Estimates from a network trained on simulations for materials that may not exist.

Within ML-r²SCAN with HSE06's shift, amorphous Ta72Co20Hf8 oxide (remark: a learned potential made the glass; this method failed a lab check) is found to have an estimated Tauc gap of 4.5 eV. Within ML-r²SCAN with HSE06's shift, a-Si$_{0.6}$Na$_{0.31}$P$_{0.09}$O$_{1.58}$ (remark: a learned potential made the glass; this method failed a lab check) is found to have an estimated Tauc gap of 6.3 eV. amorphous Si60Hf30Al10 oxide was studied in ML-r²SCAN with HSE06's shift (remark: a learned potential made the glass; this method failed a lab check), where its estimated Tauc gap equals 6.2 eV. Within ML-r²SCAN with HSE06's shift, a-Si$_{0.73}$Ba$_{0.27}$O$_x$N$_y$ (N/(N+O) = 0.47) (remark: a learned potential made the glass; this method failed a lab check) is found to have an estimated Tauc gap of 4.6 eV. Within ML-r²SCAN with HSE06's shift, a-Si$_{19}$Te$_{76}$W$_5$ (remark: a learned potential made the glass; this method failed a lab check) is found to have an estimated Tauc gap of 0.9 eV. Within ML-r²SCAN with HSE06's shift, a-Ge$_{73}$S$_{10}$Te$_{17}$ (remark: a learned potential made the glass; this method failed a lab check) is found to have an estimated Tauc gap of 0.3 eV. amorphous Si18Te49S33 was studied in ML-r²SCAN with HSE06's shift (remark: a learned potential made the glass; this method failed a lab check), where its estimated Tauc gap equals 0.8 eV. a-As$_{17}$Ge$_{17}$Se$_{66}$ was studied in ML-r²SCAN with HSE06's shift (remark: a learned potential made the glass; this method failed a lab check), where its estimated Tauc gap equals 1.7 eV.